Machine-learned estimates follow: all values approximate what the named method would give, and none is a calculation or measurement. Some random noise has been added.

Modelling Si on O's site next to interstitial Na in anatase TiO2 (I41/amd) with ML-predicted HSE06, one finds that the complex binding energy for neutral pair from neutral constituents (> 0 is attractive) is 0.6 eV.
The short answer is that the ML-predicted r2SCAN segregation energy (negative when the best interface site is more stable than a site inside the semiconductor) for one Te atom in place of a host Si atom at the interface of Si(111) with an overlayer of Nb3Ir (remark: an idealized interface) is -2.0 eV.
System: the zirconium interstitial next to phosphorus substituting for oxygen in θ-aluminum oxide (C2/m, No. 12); functional: ML-predicted HSE06; association energy for neutral defects (energy released on pairing): 5.3 eV.
The ML-predicted HSE06 value of the association energy (neutral pair from neutral constituents, isolated defects minus complex) for the complex formed by a silicon substitutional on zinc and a gold substitutional on gallium in ZnGaInO4 (P2/m, no. 10, an ordered alloy) is 2.97 eV.
ML-predicted HSE06 puts the pair binding energy for neutral defects (energy released on pairing) for the O-Se pair (O$_{\mathrm{i}}$–Se$_{\mathrm{O}}$) in m-hafnium dioxide at about 0.98 eV.
For a system consisting of Na on Be's site next to interstitial Pd in wurtzite BeO (P63mc), the ML-predicted HSE06 binding energy (positive if they attract) (between neutral defects) is 6.9 eV.
Based on ML-predicted r2SCAN, the work of separation after relaxation for the In(101)/Hf-terminated HfB2(0001) (aluminium diboride type) interface with F at an areal density of 2.6 nm^-2 (remark: not checked against measurements) is estimated at 2.0 J m⁻².
If you need the dopant segregation energy (best interface site relative to the semiconductor interior, negative if the interface is preferred) for a substitutional Be atom at the boundary between Si(110) and a film of PdGa5 (remark: an idealized interface), ML-predicted r2SCAN gives -1.7 eV.
Within ML-predicted r²SCAN+rVV10, the interfacial work of separation (both surfaces relaxed, impurity retained by the one that binds it more strongly) for the interface between Os(0001) and TiO2(100) (rutile structure) containing a sheet density of 1.2e15 S atoms per cm² (remark: this method failed a lab check: a work of adhesion's change between two substrates) comes to 0.6 J m⁻².
In ML-predicted r2SCAN, the solute segregation energy (energy with the dopant at its preferred interface site less that with it in the semiconductor) associated with the P_Ge substitutional defect located at the Ge(001)/Nb boundary (remark: an idealized interface) is about -2.2 eV.
The full dissociation energy (cost of separating the cluster into a vacancy and individual dopants, all neutral) obtained with ML-predicted HSE06 for a monovacancy with two S and one Sb substituted in its first shell in α-Ge is about 5.93 eV.
In the ML-predicted r2SCAN description of Cu(111) on NiGe(210) (MnP type) with Zr at a coverage of 0.37 ML trapped beneath the film (remark: not checked against measurements), the relaxed work of separation is 2.3 J m⁻².
At the ML-predicted HSE06 level, the trapping energy (energy released when the neutral cluster binds one more neutral interstitial) for one Hf atom in an interstitial position held at a single Sb4V defect in diamond cubic Si (Fd-3m) is 1.5 eV.
